According to ML-DFT-r2SCAN, NaCr9Bi2 in P4/mmm has a heat of formation of 0.2 eV per atom.
According to ML-DFT-r2SCAN, Al48ZrGe11O96 in C2/m has a heat of formation of -3.0 eV per atom.